Approximate values from a learned model for possibly hypothetical materials.

When Ba2RbI5 (P21/c) is calculated with ML-r2SCAN+rVV10, the G-modulus is 9.0 GPa. When Mn4Sr3CaO12 (P-6m2) is calculated with ML-DFT-HSE06, the electronic dielectric constant is 5.56. When a Rh(111)/Ta-terminated ε-Fe2N-structured Ta2N(0001) stack is calculated with ML-r2SCAN+rVV10 (remark: this method failed a lab check), the work of separation (WoS) is 6.46 J/m². When silicon-arsenic-tellurium-selenium glass (20 at.% Si, 29 at.% As, 25 at.% Te and 26 at.% Se) is calculated with an ML model of a learned potential, the mass per unit volume is 4.07 g/cm3. We ran ML-DFT-r2SCAN on the (11-20) surface of Mg5Se4S (R3m) and found that its ionization energy is 6.41 eV. When lithium substituting for magnesium in magnesium nitride chloride (Fd-3m) is calculated with ML-DFT-HSE06 (remark: further charges may be stable), the E(0/−) - E_VBM is 0.96 eV. When N in Ti at 400 K is calculated with ML-DFT-r2SCAN, the grain boundary segregation free energy is -0.10 eV. We ran ML-r2SCAN with HSE06 band edges on Ni2Si/AlGaN2(0001) (remark: this method failed a lab check) and found that its n-type barrier height is 1.95 eV. When GdAg3Si2O7 (Ibca) is calculated with ML-DFT-HSE06, the estimated energy gap is 2.60 eV. We ran ML-DFT-r2SCAN on Al4VZr (Pmmm) and found that its enthalpy of formation is -0.39 eV atom⁻¹. We ran ML-r2SCAN with HSE06's shift on Si24.5Sr13.2O62.3 glass (remark: a learned potential made the glass; this method failed a lab check) and found that its estimated optical gap E_opt from Tauc extrapolation is 6.20 eV. When a film of Fm-3m HfN(100) on P-1 Bi4O7(110) is calculated with ML-r2SCAN+rVV10 with HSE06 band edges (remark: this method failed a lab check), the n-type barrier height is 0.41 eV. We ran ML-DFT-r2SCAN on PtRhCo3 (Cmcm) and found that its estimated energy gap is 0.00 eV. When Fr2Rb2MgCdSn2 (Amm2) is calculated with ML-DFT-r2SCAN, the CBM effective mass is 0.35 mₑ. We ran ML-DFT-HSE06 on AgNaWS4 (R3) and found that its estimated energy gap is 2.51 eV. We ran ML-DFT-r2SCAN on Hf5Y6N9 (R3m) and found that its average linear thermal expansivity at T = 300 K is 6.7 ×10⁻⁶ K⁻¹.